Machine-learning estimates for materials that may not exist (not simulated directly)

With ML-r²SCAN+rVV10, we obtain for non-crystalline Co$_{0.96}$H$_{0.04}$ (2.440 g/cc) (remark: a learned potential made the glass) a Young's modulus of 194 GPa.
Calculations on non-crystalline Zr$_{0.63}$Al$_{0.2}$Ge$_{0.17}$O$_{1.9}$ with ML-r²SCAN+rVV10 (remark: a learned potential made the glass) yield a Young's modulus of 130 GPa.
With ML-r²SCAN+rVV10, we obtain for non-crystalline Co$_{0.19}$B$_{0.18}$C$_{0.32}$N$_{0.31}$ (3.048 g/cc) (remark: a learned potential made the glass) a Young's modulus of 444 GPa.
With ML-r²SCAN+rVV10, we obtain for non-crystalline Na$_{0.44}$Al$_{0.23}$Si$_{0.18}$Mg$_{0.15}$O$_{1.07}$ (remark: a learned potential made the glass) a Young's modulus of 67 GPa.
Calculations on non-crystalline Ge$_{0.22}$Te$_{0.37}$Se$_{0.41}$ with ML-r²SCAN+rVV10 (remark: a learned potential made the glass) yield a Young's modulus of 16.5 GPa.
Calculations on amorphous C51H49 at 2.800 g/cm³ with ML-r²SCAN+rVV10 (remark: a learned potential made the glass) yield a Young's modulus of 525 GPa.
Calculations on non-crystalline In$_{0.25}$Zr$_{0.09}$As$_{0.07}$Se$_{0.59}$ with ML-r²SCAN+rVV10 (remark: a learned potential made the glass) yield a Young's modulus of 33.1 GPa.
With ML-r²SCAN+rVV10, we obtain for non-crystalline tantalum magnesium silicon oxynitride (Mg/(Ta+Mg+Si) = 0.19, Si/(Ta+Mg+Si) = 0.03, N/(N+O) = 0.31) (remark: a learned potential made the glass) a Young's modulus of 126 GPa.
With ML-r²SCAN+rVV10, we obtain for non-crystalline Ba$_{0.23}$B$_{0.28}$Se$_{0.49}$ (remark: a learned potential made the glass) a Young's modulus of 26.6 GPa.
With ML-r²SCAN+rVV10, we obtain for amorphous Al70Si19Hf11 oxide (remark: a learned potential made the glass) a Young's modulus of 136 GPa.
With ML-r²SCAN+rVV10, we obtain for non-crystalline Ge$_{0.14}$Te$_{0.17}$S$_{0.69}$ (remark: a learned potential made the glass) a Young's modulus of 13.4 GPa.
Calculations on non-crystalline silicon aluminum yttrium zirconium oxynitride (Al/(Si+Al+Y+Zr) = 0.2, Y/(Si+Al+Y+Zr) = 0.18, Zr/(Si+Al+Y+Zr) = 0.09, N/(N+O) = 0.5) with ML-r²SCAN+rVV10 (remark: a learned potential made the glass) yield a Young's modulus of 150 GPa.
With ML-r²SCAN+rVV10, we obtain for non-crystalline Ti$_{0.51}$Sc$_{0.49}$O$_{1.75}$ (remark: a learned potential made the glass) a Young's modulus of 132 GPa.
With ML-r²SCAN+rVV10, we obtain for non-crystalline Hf$_{0.55}$Ga$_{0.45}$O$_{1.78}$ (remark: a learned potential made the glass) a Young's modulus of 132 GPa.
With ML-r²SCAN+rVV10, we obtain for non-crystalline hafnium yttrium lanthanum silicon oxynitride (Y/(Hf+Y+La+Si) = 0.29, La/(Hf+Y+La+Si) = 0.26, Si/(Hf+Y+La+Si) = 0.14, N/(N+O) = 0.77) (remark: a learned potential made the glass) a Young's modulus of 113 GPa.
Calculations on amorphous Al43Ba28Si23C6 oxide with ML-r²SCAN+rVV10 (remark: a learned potential made the glass) yield a Young's modulus of 63 GPa.
With ML-r²SCAN+rVV10, we obtain for non-crystalline P$_{0.55}$La$_{0.38}$Hf$_{0.07}$O$_{2.08}$ (remark: a learned potential made the glass) a Young's modulus of 61 GPa.
Calculations on non-crystalline Ga$_{0.25}$As$_{0.12}$Se$_{0.63}$ with ML-r²SCAN+rVV10 (remark: a learned potential made the glass) yield a Young's modulus of 23.4 GPa.
With ML-r²SCAN+rVV10, we obtain for non-crystalline Ge$_{0.23}$Te$_{0.43}$Se$_{0.34}$ (remark: a learned potential made the glass) a Young's modulus of 17.0 GPa.
With ML-r²SCAN+rVV10, we obtain for non-crystalline Ge$_{0.37}$Sb$_{0.2}$Te$_{0.13}$Se$_{0.3}$ (remark: a learned potential made the glass) a Young's modulus of 29.6 GPa.
Calculations on non-crystalline Sc$_{0.55}$Nb$_{0.42}$Ta$_{0.03}$O$_{1.95}$ with ML-r²SCAN+rVV10 (remark: a learned potential made the glass) yield a Young's modulus of 110 GPa.
Calculations on non-crystalline Nb$_{0.4}$Hf$_{0.31}$Ba$_{0.19}$Al$_{0.1}$O$_{1.96}$ with ML-r²SCAN+rVV10 (remark: a learned potential made the glass) yield a Young's modulus of 81 GPa.
With ML-r²SCAN+rVV10, we obtain for non-crystalline Zn$_{0.39}$In$_{0.34}$Sn$_{0.27}$O$_x$ (remark: a learned potential made the glass) a Young's modulus of 109 GPa.
With ML-r²SCAN+rVV10, we obtain for non-crystalline aluminum hafnium oxynitride (Hf/(Al+Hf) = 0.41, N/(N+O) = 0.41) (remark: a learned potential made the glass) a Young's modulus of 171 GPa.